amorphous Mg87Zr13 oxide by ML-r2SCAN+rVV10 (remark: a learned potential made the glass) -> density (d) 3.4 g/cc
amorphous Ti68Y32 oxynitride with 32% N by ML-r2SCAN+rVV10 (remark: a learned potential made the glass) -> density (d) 4.5 g/cc